Surrogate-model predictions

crystal & functional & remark & work of separation [J/m²] \\
\hline
RuAl(110)/KBr(110) & surrogate r2SCAN+rVV10 & this method failed a lab check: a work of adhesion's change between two substrates & 0.51 \\
Ta$_{2}$N(0001) (P$\bar{3}$1m) with a Cr$_{3}$Si(111) (Pm$\bar{3}$n) overlayer & surrogate r2SCAN+rVV10 & - & 6.04 \\